(10-1)-oriented Rb$_4$PoO$_4$ surface [P-1] by ML-DFT (r2SCAN) => valence band maximum below the vacuum level 2.98 eV
(011)-oriented RbScP$_2$S$_6$ surface [Fdd2] by ML-DFT (r2SCAN) => valence band maximum below the vacuum level 5.71 eV
(11-1)-oriented Tl$_4$Si$_5$O$_{12}$ surface [C2/c] by ML-r2SCAN+rVV10 => valence band maximum below the vacuum level 5.69 eV
ZnMnBi2S6 [C2], (001) surface by ML-r2SCAN+rVV10 => valence band maximum below the vacuum level 5.64 eV